ML estimates (not simulated directly)

With ML-r2SCAN, we obtain for Y5ScPt6 (space group Cmmm) a Re εr at 633 nm wavelength of -5.7.

With ML-r2SCAN+rVV10, we obtain for the potassium chromium chloride KCrCl4 (space group C2/c, monoclinic) an energy difference between the first and second conduction bands of 0.02 eV.

With ML-r2SCAN+rVV10, we obtain for the potassium actinium telluride KAcTe2 (space group Fd-3m, cubic) a Debye temperature from the first moment of the phonon density of states of 168 K.

With ML-r2SCAN, we obtain for the lanthanum magnesium germanide LaMg4Ge2 (space group P42/mnm, tetragonal) an optical dielectric constant (imaginary part, 633 nm) of 22.5.